Estimates, from a fitted model

Each compound, then its ML-estimated room-temperature thermal conductivity [W/(m K)]
Ca2.958Mn0.003Al1.746Fe0.099Co0.194Si3O12 is 5.9
FeI3 is 1.11
KCdBi is 1.34
ClF is 1.77
CsMg4P3 is 2.90
K3Bi2I6F3 is 0.367
TbCa2NbO6 is 2.10
In4N3 [Pnnm] is 9.1
NaIn2Sb3Te8 is 0.451
K3Al2Br9 is 0.54
Li2ZrWO6 is 3.40
Tl3CsTe2 is 0.414
Zr0.53Ti0.47CoSb [F-43m] is 11.7
Ti2NiS4 is 2.24
Na2Ag2As2Se5 is 0.433
Bi3AsSe3 [R3m] is 0.54